Rough figures, taken from calculations and perturbed at random

The Li_Ga-S_O complex in β-Ga2O3 (space group C2/m) was studied in approximate HSE06 (remark: Li_Ga–S_O(+6) may not be converged; S_O(+4) may not be converged; the host may rearrange around S_O(+4)), where its defect-pair binding energy for Li_Ga(+1) + S_O(+4) + h⁺ → Li_Ga–S_O(+6) equals 6.08 eV.

An interstitial N atom immediately neighbouring the N_i defect in 4H-SiC was studied in approximate HSE06 (remark: the host may rearrange around N_i–N_i(+2); N_i can rearrange into a lower defect), where its binding energy at E_F = the valence band's top equals 3.95 eV.

The Li_Al-Y_Al pair in wurtzite AlN (space group P63mc) was studied in approximate HSE06, where its charge-conserving binding energy for Li_Al(-2) + Y_Al(0) → Li_Al–Y_Al(-2) equals -0.01 eV.

A nearest-neighbor pair of N replacing an O atom and Al substituting for Hf in monoclinic HfO2 (space group P21/c) was studied in approximate HSE06 (remark: the host may rearrange around N_O(+3)), where its reaction energy gain for Al_Hf(-1) + N_O(+3) → Al_Hf–N_O(+2) equals 2.96 eV.

Within approximate HSE06, the nearest-neighbour pair of one P atom in place of a host Ge atom and P occupying one Ge site in quartz-type GeO2 (remark: the host may rearrange around P_Ge–P_Ge(0)) is found to have a binding energy (positive if they attract) (between neutral defects) of 1.45 eV.

The nearest-neighbour pair of substitutional Ge on the La site and substitutional Al on the La site in hexagonal La2O3 was studied in approximate HSE06, where its complex binding energy, Al_La(0) + Ge_La(+1) → Al_La–Ge_La(+1) equals -0.5 eV.

The La monovacancy next to the Si_Al substitutional defect in rhombohedral LaAlO3 was studied in approximate HSE06, where its binding energy (positive if they attract) (Si_Al(+1) + v_La(-2) → Si_Al–v_La(-1)) equals -0.01 eV.

Within approximate HSE06, a nearest-neighbor pair of a B vacancy and Mg at a B site in hexagonal BN (remark: Mg_B–v_B(+1) can rearrange into a lower defect; Mg_B–v_B can rearrange into a lower defect; v_B can rearrange into a lower defect) is found to have a binding energy (positive if they attract) (Mg_B(+1) + v_B(0) → Mg_B–v_B(+1)) of 3.64 eV.

Within approximate HSE06, one B atom in place of a host Ga atom adjacent to one Fe atom in place of a host Ga atom in wurtzite GaN is found to have a binding energy (Fermi level at mid-gap) of 0 eV.

Zn replacing a Si atom beside S substituting for Si in diamond cubic Si was studied in approximate HSE06, where its binding energy of the +1 complex equals 1.89 eV.

Within approximate HSE06, the Sc_Hf substitutional defect and Al on the Hf sublattice side by side in HfZrO4 (space group Pc) (an ordered alloy) (remark: the host may rearrange around Al_Hf–Sc_Hf(0)) is found to have a E_B (neutral) of 1.52 eV.

Within approximate HSE06, substitutional beryllium on the carbon sublattice paired with nitrogen in place of one carbon atom in cubic diamond (C) is found to have a binding energy when E_F lies at mid-gap of 4.6 eV.